RbLuF4 [P21/m, No. 11] / ML-r2SCAN meta-GGA / estimated band gap 6.96 eV
Ba3Na2Rh2WO11 [I41/a] / ML-r2SCAN meta-GGA / bulk modulus 114 GPa